## K(110) on LiYF4(112) (scheelite structure)
ML-r2SCAN+rVV10 with HSE06 band edges results
Schottky barrier Φn: 1.9 eV

## CuPd(110) on HfO2(001) (tetragonal zirconia structure)
ML-r2SCAN+rVV10 with HSE06 band edges results
Schottky barrier Φn: 2.1 eV

## Rh (111)–SnO2-terminated BaSnO₃ (001) interface
ML-r2SCAN+rVV10 with HSE06 band edges results
Schottky barrier Φn: 0.3 eV

## Al(111) on MgWO4(010) (wolframite structure)
ML-r2SCAN+rVV10 with HSE06 band edges results
Schottky barrier Φn: 0.4 eV

## Ag(111) on TeO2(101) (paratellurite structure)
ML-r2SCAN+rVV10 with HSE06 band edges results
Schottky barrier Φn: 1.4 eV

## Os (0001)–CaF₂ (111) interface
ML-r2SCAN+rVV10 with HSE06 band edges results
Schottky barrier Φn: 4.1 eV

## In (101)–MoO₃ (100) interface
ML-r2SCAN+rVV10 with HSE06 band edges results
Schottky barrier Φn: 0.4 eV

## NiAl(110) on CaCO3(10−14) (calcite structure)
ML-r2SCAN+rVV10 with HSE06 band edges results
Schottky barrier Φn: 3.4 eV